Learned estimates of DFT results for materials that may not exist (not first-principles results)

When tetragonal Al6Be2EuNi9Y2 (P4/mmm) is calculated with ML-DFT (r2SCAN), the lowest plasma frequency is 2.68 eV.